Values estimated by a neural network for real and hypothetical materials (not simulated directly):

We ran ML-r²SCAN+rVV10 with HSE06 band edges on Al(111)/CaMg2N2(0001) (remark: this method failed a lab check) and found that its n-type barrier height is 1.88 eV.
When P63/mmc Be(0001) on P-3m1 BaMg2As2(10-11) is calculated with ML-r²SCAN+rVV10 with HSE06 band edges (remark: this method failed a lab check), the n-type barrier height is 0.97 eV.
When Ag(110)/YInO3(10-10) is calculated with ML-r²SCAN+rVV10 with HSE06 band edges (remark: this method failed a lab check), the n-type barrier height is 0.72 eV.
When P6222 NbSi2(0001) on Pm-3m LaAlO3(110) is calculated with ML-r²SCAN+rVV10 with HSE06 band edges (remark: this method failed a lab check), the n-type barrier height is 0.84 eV.
When Fm-3m TbTe(100) on C2/m In2Ge2O7(010) is calculated with ML-r²SCAN+rVV10 with HSE06 band edges (remark: this method failed a lab check; 4f levels left out), the n-type barrier height is -0.13 eV.
We ran ML-r²SCAN+rVV10 with HSE06 band edges on β-Co(110)/Ba3As2O8(0001), fit 2 (remark: this method failed a lab check) and found that its n-type barrier height is 1.78 eV.
When ScGe2(010)/CsAgO(101) (I4/mmm) is calculated with ML-r²SCAN+rVV10 with HSE06 band edges (remark: this method failed a lab check), the n-type barrier height is 0.67 eV.
When CaAg(010)/BAs(100) is calculated with ML-r²SCAN+rVV10 with HSE06 band edges (remark: this method failed a lab check), the n-type barrier height is 1.41 eV.
When Ta4AlC3(0001)/PbTi3O7(100) is calculated with ML-r²SCAN+rVV10 with HSE06 band edges (remark: this method failed a lab check), the n-type barrier height is 0.56 eV.
We ran ML-r²SCAN+rVV10 with HSE06 band edges on P-6m2 MoP(10-10) on Fm-3m CaO(100) (remark: this method failed a lab check) and found that its n-type barrier height is 4.25 eV.
When P63/mmc Ti(0001) on R-3m CuCrO2(1-102) is calculated with ML-r²SCAN+rVV10 with HSE06 band edges (remark: this method failed a lab check), the n-type barrier height is 1.44 eV.
We ran ML-r²SCAN+rVV10 with HSE06 band edges on TaN(10-10) (P-62m)/SrMoO4(001) (remark: this method failed a lab check) and found that its n-type barrier height is 0.68 eV.
When Ni3P(110)/Ba2PdF6(100), fit 2 is calculated with ML-r²SCAN+rVV10 with HSE06 band edges (remark: this method failed a lab check), the n-type barrier height is 1.17 eV.
When P63/mmc Hf(0001) on Pnnm CaBr2(100) is calculated with ML-r²SCAN+rVV10 with HSE06 band edges (remark: this method failed a lab check), the n-type barrier height is 1.99 eV.
When Cs(110)/InPS4(100) is calculated with ML-r²SCAN+rVV10 with HSE06 band edges (remark: this method failed a lab check), the n-type barrier height is 0.93 eV.
We ran ML-r²SCAN+rVV10 with HSE06 band edges on Ru2B3(10-12)/GeAsSe(001), fit 2 (remark: this method failed a lab check) and found that its n-type barrier height is 1.19 eV.